Calculated results with some random noise added

{"formula": "monoclinic hafnium dioxide", "sg": "No. 14", "case": "Sr dopant on a Hf site adjacent to an interstitial Li atom", "xc": "approximate HSE06", "remark": "the host may rearrange around Sr_Hf–Li_i(+2); a lower state of Sr_Hf–Li_i(+2) may be missing; the host may rearrange around Sr_Hf–Li_i(+1)", "(2+/+) charge transition level above the VBM [eV]": 0.45}
{"formula": "4H-carborundum", "case": "B dopant on a C site adjacent to a missing Si atom", "xc": "approximate HSE06", "remark": "B_C–v_Si(-1) can rearrange into a lower defect; B_C–v_Si(-2) can rearrange into a lower defect; B_C–v_Si can rearrange into a lower defect", "(−/2−) charge transition level above the VBM [eV]": 2.5}
{"formula": "α-aluminium oxide", "sg": "No. 167", "case": "Cl dopant on an O site adjacent to an Y dopant on an Al site", "xc": "approximate HSE06", "remark": "the host may rearrange around Cl_O–Y_Al(-1)", "(+/−) charge transition level above the VBM [eV]": 7.3}
{"formula": "diamond cubic elemental silicon", "case": "Ga at a substitutional site adjacent to an interstitial Li atom", "xc": "approximate HSE06", "binding energy of the complex for EF at midgap (energy released on pairing) [eV]": 0.74}
{"formula": "wurtzite GaN", "sg": "P63mc", "case": "Be on Ga's site next to P on N's site", "xc": "approximate HSE06", "remark": "Be_Ga–P_N can rearrange into a lower defect", "(0/−) charge transition level above the VBM [eV]": 0.83}